Machine-learning estimates for real and hypothetical materials (not simulated directly)

the GaAs1−xPx (x = 0.0625)/AlAs1−xSbx (x = 0.1875) heterojunction on GaAs0.125P0.875(110) was studied in ML-HSE06 + SOC (remark: this method failed a lab check), where its conduction-band offset (second layer minus the first layer) equals -0.56 eV.
the InxGa1−xAs (x = 0.3125)/ZnS1−xSex (x = 0.625) heterojunction on GaAs(001) was studied in ML-HSE06 + SOC (remark: this method failed a lab check), where its conduction-band offset (second layer minus the first layer) equals 0.46 eV.